Machine-learning estimates for possibly hypothetical materials (not calculations).

When triclinic Ge₂₀H₁₄AuN₁₀O₁₄S₄ (P-1) is calculated with ML-r2SCAN+rVV10 shifted to the HSE06 gap, the direct optical absorption coefficient α at λ = 589 nm is 0 per μm.

When a NbAs(001)/RbNdO₂(10-14) stack is calculated with ML-r2SCAN+rVV10, the d_min (film–substrate) is 2.0 Å.